# Predictions of a model fitted to DFT (not calculations)

1. amorphous SiO₂/HfO₂ interface modified by an oxide layer of 50 at.% Ba and 50 at.% Ta on a cation basis: ML-DFT-r2SCAN (remark: a learned potential made the glass; this method failed a lab check; the HfO2 is largely crystalline) threshold shift -0.784 V
2. amorphous SiO₂/HfO₂ interface modified by an oxide layer of 75 at.% Al and 25 at.% Y on a cation basis: ML-DFT-r2SCAN (remark: a learned potential made the glass; this method failed a lab check; the HfO2 is largely crystalline) threshold shift -0.021 V
3. amorphous SiO₂/HfO₂ interface modified by an oxide layer of 50 at.% B and 50 at.% Tm on a cation basis: ML-DFT-r2SCAN (remark: a learned potential made the glass; this method failed a lab check; the HfO2 is largely crystalline) threshold shift -0.191 V
4. amorphous SiO₂/HfO₂ interface modified by an oxide layer of 75 at.% U and 25 at.% Eu on a cation basis: ML-DFT-r2SCAN (remark: a learned potential made the glass; this method failed a lab check; the HfO2 is largely crystalline) threshold shift -0.221 V
5. amorphous SiO₂/HfO₂ interface modified by an oxide layer of 75 at.% Yb and 25 at.% Sn on a cation basis: ML-DFT-r2SCAN (remark: a learned potential made the glass; this method failed a lab check; the HfO2 is largely crystalline) threshold shift -0.196 V
6. amorphous SiO₂/HfO₂ interface modified by an oxide layer of 75 at.% Pm and 25 at.% Te on a cation basis: ML-DFT-r2SCAN (remark: a learned potential made the glass; this method failed a lab check; the HfO2 is largely crystalline) threshold shift -0.529 V
7. amorphous SiO₂/HfO₂ interface modified by an oxide layer of 50 at.% La and 50 at.% P on a cation basis: ML-DFT-r2SCAN (remark: a learned potential made the glass; this method failed a lab check; the HfO2 is largely crystalline) threshold shift -0.490 V
8. amorphous SiO2/HfO2 with an oxide layer of 75% Tb and 25% Ho: ML-DFT-r2SCAN (remark: a learned potential made the glass; this method failed a lab check; the HfO2 is largely crystalline) threshold shift -0.396 V
9. amorphous SiO₂/HfO₂ interface modified by an oxide layer of 75 at.% Ba and 25 at.% In on a cation basis: ML-DFT-r2SCAN (remark: a learned potential made the glass; this method failed a lab check; the HfO2 is largely crystalline) threshold shift -1.149 V
10. amorphous SiO2/HfO2 with an oxide layer of 75% Pb and 25% Nb: ML-DFT-r2SCAN (remark: a learned potential made the glass; this method failed a lab check; the HfO2 is largely crystalline) threshold shift -0.725 V
11. amorphous SiO₂/HfO₂ interface modified by an oxide layer of 75 at.% Ti and 25 at.% Po on a cation basis: ML-DFT-r2SCAN (remark: a learned potential made the glass; this method failed a lab check; the HfO2 is largely crystalline) threshold shift -0.568 V
12. amorphous SiO2/HfO2 with an oxide layer of 75% Ga and 25% Eu: ML-DFT-r2SCAN (remark: a learned potential made the glass; this method failed a lab check; the HfO2 is largely crystalline) threshold shift -0.046 V
13. amorphous SiO₂/HfO₂ interface modified by an oxide layer of 75 at.% Ga and 25 at.% Ac on a cation basis: ML-DFT-r2SCAN (remark: a learned potential made the glass; this method failed a lab check; the HfO2 is largely crystalline) threshold shift -0.159 V
14. amorphous SiO₂/HfO₂ interface modified by an oxide layer of 50 at.% Po and 50 at.% Zr on a cation basis: ML-DFT-r2SCAN (remark: a learned potential made the glass; this method failed a lab check; the HfO2 is largely crystalline) threshold shift -0.679 V
15. amorphous SiO₂/HfO₂ interface modified by an oxide layer of 75 at.% Tl and 25 at.% Ca on a cation basis: ML-DFT-r2SCAN (remark: a learned potential made the glass; this method failed a lab check; the HfO2 is largely crystalline) threshold shift -1.110 V
16. amorphous SiO2/HfO2 with an oxide layer of 50% Al and 50% P: ML-DFT-r2SCAN (remark: a learned potential made the glass; this method failed a lab check; the HfO2 is largely crystalline) threshold shift -0.103 V